Al2 Cu2 S1 Se3 (space group C2), (100) face, from the bulk band edges / ML-r²SCAN+rVV10 / ionization potential (IP): 5.53 eV
BaAlBO4 (space group R3), (2-1-16) surface, from the bulk band edges / ML-DFT-HSE06 / ionization potential (IP): 6.86 eV
Au1 Bi1 O2 (space group P21/m), (010) face, from the bulk band edges / ML-r²SCAN+rVV10 / ionization potential (IP): 4.74 eV
Al1 Hf1 Nb1 O6 (space group P21/c), (101) face, from the bulk band edges / ML-DFT-r2SCAN / ionization potential (IP): 7.49 eV
Na1 O4 Rb1 S1 (space group P-3m1), (01-11) face, from the bulk band edges / ML-DFT-r2SCAN / ionization potential (IP): 5.65 eV
F15 Mn1 Sr2 Ti3 (space group P-6), (12-30) face, from the bulk band edges / ML-DFT-HSE06 / ionization potential (IP): 5.66 eV
ZnCoSiS4 (space group Imma), (011) surface, from the bulk band edges / ML-DFT-HSE06 / ionization potential (IP): 5.86 eV
K6 Mn1 Te4 (space group P63mc), (10-10) face, from the bulk band edges / ML-DFT-HSE06 / ionization potential (IP): 3.40 eV